Estimates, from a fitted model

ML-estimated melting point [K]:
RbIn5Cu2S10 | 1229
Cs2AgF3 | 753
RuW (Pm-3m) | 2683
LaTiGaGeO7 | 1627
YZr3F15 | 1063
Ni2Ge | 1310
Ca4Mg4Ge2BN9 | 1660
CdSn | 458
Mo3S3Ta (R-3) | 1705
PSI | 509
Rb3PrI6 | 882
TeS5 | 471
Rb3LaTaBr11 | 825
CSi2 | 2069